- BaSrPdO4 [I4mm]: ML-r²SCAN unscreened plasma energy of free electrons 1.74 eV
- Er2GeBiN2O4 [Pna21]: ML-r²SCAN birefringence 0.200
- Cs2InF5 [Pnma]: ML-r2SCAN + SOC conduction spin splitting coefficient α 0.0000 eV Å
- BeSi$_2$B$_2$O$_8$ [Pnma]: ML-HSE06 reflectance below the gap 0.0506